# Predictions of a model fitted to DFT for known or invented materials (not first-principles results)

ML-r²SCAN+rVV10 predicts that a (11-20) slab of PGeTe2 (space group R3m, rhombohedral) has a surface energy of 0.29 J/m2.
ML-r2SCAN gives a (111) slab of barium samarium rhenium oxide (Ba2SmReO6) (space group Fm-3m, cubic) a surface energy of 1.32 J/m2.
ML-r2SCAN gives the (20-3) surface of V3Pt4Al7 (space group C2/m) a surface energy of 1.75 J/m2.
ML-r2SCAN gives a (110) slab of rubidium lithium rhodium chloride (Rb2LiRhCl6) (space group Fm-3m, cubic) a surface energy of 0.27 J/m2.
ML-r2SCAN gives a (201) slab of Gd4NCl5 (space group C2/m, monoclinic) a surface energy of 0.33 J/m2.
ML-r²SCAN+rVV10 gives a (100) slab of radium zirconium oxide (RaZrO3) (space group Pnma, orthorhombic) a surface energy of 1.40 J/m2.
ML-PBEsol gives a (321) slab of calcium antimonide (Ca4Sb3) (space group I-43d, cubic) a surface energy of 0.68 J/m2.
ML-r²SCAN+U gives a (110) slab of silver nickel platinum oxide (AgNiPtO4) (space group Imma, orthorhombic) a surface energy of 1.09 J/m2.